Estimated by a model fitted to DFT

Task: estimate the ML-predicted HSE06 result for a nearest-neighbor pair of a Cu interstitial and P at an O site in monoclinic HfO2 (remark: shallow levels aren't counted).
Answer: transition level above valence band (+1/0) 2.58 eV

Q: What does ML-HSE06 give for a nearest-neighbor pair of a Ta_Si substitution and Re replacing a Si atom in hafnon (HfSiO4)?
A: The reaction energy gain for Re_Si(+1) + Ta_Si(+1) → Re_Si–Ta_Si(+2) is -0.08 eV.

Q: What does surrogate HSE06 give for interstitial Fe beside Cu in place of one Zn atom in zinc-blende ZnSe?
A: The binding energy of the neutral pair is 1.81 eV.

Task: estimate the ML-predicted HSE06 result for the nearest-neighbour configuration of a single Sr atom replacing Mo and a single Zn atom replacing Mo in 2H-MoS2 (remark: shallow levels aren't counted).
Answer: ε(-2/-3) above the valence band maximum 1.18 eV

Task: estimate the surrogate r2SCAN result for vacancy-mediated carbon diffusion in Al2O3 (space group C2/m) (θ-phase, on Al's site, paired with a vacancy of Al, charge -2).
Answer: diffusion barrier 2.97 eV

Task: estimate the surrogate r2SCAN result for the +1 state of Cu_C with a neighbouring V_C in SiC (3C).
Answer: migration barrier 4.72 eV

Q: What does estimated HSE06 give for an empty O lattice site adjacent to Ge at a site normally held by La in rhombohedral LaAlO3 (remark: shallow levels aren't counted)?
A: The 0/-1 transition level relative to the CBM (downward) is 1.43 eV.

Task: estimate the ML-HSE06 result for C at an O site next to interstitial Zn in wurtzite ZnO (space group P63mc) (remark: shallow levels aren't counted).
Answer: +2/+1 thermodynamic level (from VBM) 0.71 eV